Machine-learning estimates, not calculations

ML-predicted r2SCAN+rVV10 run on tetragonal Ti5Se4(110)/hexagonal SrPd5(10-10) junction finished: interfacial work of separation = 2.33 J m⁻²
ML-predicted r2SCAN+rVV10 run on cubic ZrMo2(111)/orthorhombic RuAs2(010) junction (remark: this method failed a lab check: work of separation) finished: interfacial work of separation = 3.79 J m⁻²
ML-predicted r2SCAN+rVV10 run on CaCu5-type YCo5(10-10)/wurtzite-stannite Cu2MgSiS4(010) junction (remark: this method failed a lab check: work of separation) finished: interfacial work of separation = 1.54 J m⁻²
ML-predicted r2SCAN+rVV10 run on tetragonal Ti3Ge(110)/monoclinic Cu2GeS3(010) junction (remark: this method failed a lab check: work of separation) finished: interfacial work of separation = 2.52 J m⁻²
ML-predicted r2SCAN+rVV10 run on cubic MgAu(110)/L12 ScRh3(110) junction finished: interfacial work of separation = 3 J m⁻²
ML-predicted r2SCAN+rVV10 run on P63/mcm Hf5Ge3(10-10) on Pm-3m ThTe(110) finished: interfacial work of separation = 2.65 J m⁻²
ML-predicted r2SCAN+rVV10 run on λ-LaBO3(011)/tetragonal FeF2(101) junction finished: interfacial work of separation = 0.84 J m⁻²
ML-predicted r2SCAN+rVV10 run on rhombohedral ZnSnF6(01-12)/orthorhombic Sr2Si(001) junction finished: interfacial work of separation = 2.33 J m⁻²
ML-predicted r2SCAN+rVV10 run on cubic Laves phase NdPt2(110)/orthorhombic Sr2PdO3(001) junction (remark: this method failed a lab check: work of separation) finished: interfacial work of separation = 1.48 J m⁻²
ML-predicted r2SCAN+rVV10 run on orthorhombic VB(010)/rhombohedral Bi(0001) junction finished: interfacial work of separation = 2.09 J m⁻²
ML-predicted r2SCAN+rVV10 run on Pm-3n V3Sn(111) on R-3m GaGeTe(0001) (remark: this method failed a lab check: work of separation) finished: interfacial work of separation = 1.68 J m⁻²
ML-predicted r2SCAN+rVV10 run on orthorhombic Ag3Sn(001)/cubic HoTe(100) junction finished: interfacial work of separation = 1.17 J m⁻²
ML-predicted r2SCAN+rVV10 run on antiperovskite Ti3AlC(100)/tetragonal FeNi(100) junction finished: interfacial work of separation = 3.73 J m⁻²
ML-predicted r2SCAN+rVV10 run on B2 TmTl(110)/hexagonal TiB2(0001) junction finished: interfacial work of separation = 3.53 J m⁻²
ML-predicted r2SCAN+rVV10 run on Pnma Ni3B(001) on Fm-3m Au(111) finished: interfacial work of separation = 3.05 J m⁻²
ML-predicted r2SCAN+rVV10 run on tetragonal Ta2Si(211)/tetragonal InGaSb2(100) [zincblende (110)] junction (remark: this method failed a lab check: work of separation) finished: interfacial work of separation = 1.97 J m⁻²
ML-predicted r2SCAN+rVV10 run on hexagonal Ti2AlC(0001)/CuAu-type NbIr(100) junction finished: interfacial work of separation = 5.37 J m⁻²
ML-predicted r2SCAN+rVV10 run on rhombohedral perovskite LaCuO3(11-20)/H-phase Ti2AlN(0001) junction finished: interfacial work of separation = 7.42 J m⁻²
ML-predicted r2SCAN+rVV10 run on hexagonal Pt2Si3(0001)/hexagonal Sm(0001) junction finished: interfacial work of separation = 3.5 J m⁻²
ML-predicted r2SCAN+rVV10 run on orthorhombic PtGe(001)/tetragonal TaRu(110) junction finished: interfacial work of separation = 3.63 J m⁻²
ML-predicted r2SCAN+rVV10 run on rhombohedral B13C2(0001)/Cu3Au-type VIr3(111) junction finished: interfacial work of separation = 5.76 J m⁻²
ML-predicted r2SCAN+rVV10 run on monoclinic As2Te3(001)/trigonal BaMg2Bi2(10-11) junction finished: interfacial work of separation = 0.46 J m⁻²
ML-predicted r2SCAN+rVV10 run on grossite CaAl4O7(100)/monoclinic In6S7(001) junction finished: interfacial work of separation = 0.61 J m⁻²
ML-predicted r2SCAN+rVV10 run on Pt3Sn(111)–Si2N2O(110) (sinoite structure) interface (remark: this method failed its lab check) finished: interfacial work of separation = 1.92 J m⁻²